MgZn(OH)3Br (P21/m) / ML-r2SCAN+rVV10 / mean electron effective mass 0.41 m_e
B2P2Se6 (R3) / ML-r2SCAN+rVV10 / mean electron effective mass 0.90 m_e
RhSnO(PO4) (P-1) / ML-r2SCAN+U / mean electron effective mass 1.62 m_e
MnInAlF6 (P312) / ML-r2SCAN+U / mean electron effective mass 0.82 m_e
Cs3Ba2NaCe2O8 (P2/m) / ML-r2SCAN / mean electron effective mass 23.1 m_e
Cs2RbPuCl6 (Fm-3m) / ML-r2SCAN+rVV10 / mean electron effective mass 19.8 m_e
MgSc4S7 (Cm) / ML-r2SCAN+rVV10 / mean electron effective mass 0.64 m_e
Sn4LuSbO8 (Cmmm) / ML-r2SCAN / mean electron effective mass 0.47 m_e
C22H28N2O6 (P-1) / ML-r2SCAN / mean electron effective mass 6.8 m_e
Ba9Sr3Si4Te16 (R-3) / ML-r2SCAN / mean electron effective mass 1.31 m_e
K2AuAlBr6 (C2) / ML-r2SCAN+rVV10 / mean electron effective mass 0.61 m_e
GdUCrO6 (Imma) / ML-r2SCAN / mean electron effective mass 10.5 m_e
Cu2HgSb2AsSeS2 (P-1) / ML-r2SCAN / mean electron effective mass 0.37 m_e
Bi2PdO5 (Pnma) / ML-r2SCAN / mean electron effective mass 0.93 m_e
C17H12Cl2N2O2Pb (P-1) / ML-r2SCAN+rVV10 / mean electron effective mass 5.7 m_e
Cs2UCl5F (Cm) / ML-r2SCAN+U / mean electron effective mass 22.1 m_e
CuNbWO6 (P-421m) / ML-r2SCAN / mean electron effective mass 2.25 m_e
LaCuO2 (P3m1) / ML-r2SCAN / mean electron effective mass 0.91 m_e
Sr6Ti3Be6H3N13 (P-1) / ML-r2SCAN / mean electron effective mass 2.16 m_e
Ca5GeBr6Cl6 (C2) / ML-r2SCAN+rVV10 / mean electron effective mass 1.61 m_e
C9H15NO4 (P-1) / ML-r2SCAN+rVV10 / mean electron effective mass 7.9 m_e
Ca3Ta2Nb2Zn3O16 (P21/c) / ML-r2SCAN / mean electron effective mass 1.61 m_e
Bi6GeTi4O18 (Fmm2) / ML-r2SCAN+U / mean electron effective mass 1.02 m_e
PaMo2O8 (Cm) / ML-r2SCAN / mean electron effective mass 2.9 m_e
C13H17Cl3OS (P-1) / ML-r2SCAN+rVV10 / mean electron effective mass 6.8 m_e
Sc2MoSbO8 (Cmmm) / ML-r2SCAN+U / mean electron effective mass 2.56 m_e
NH4InPO4·H2O (Pmn21) / ML-r2SCAN+rVV10 / mean electron effective mass 0.60 m_e
Ge6H14N4 (C2/c) / ML-r2SCAN+rVV10 / mean electron effective mass 0.90 m_e
Th(AsO4)Br (C2/m) / ML-r2SCAN / mean electron effective mass 2.09 m_e
Tl3SbI4Br2 (C2) / ML-r2SCAN+rVV10 / mean electron effective mass 0.42 m_e
LiLa2AgS4 (P2/m) / ML-r2SCAN / mean electron effective mass 0.72 m_e
Y2Ni2O5 (Pnma) / ML-r2SCAN+U / mean electron effective mass 3.3 m_e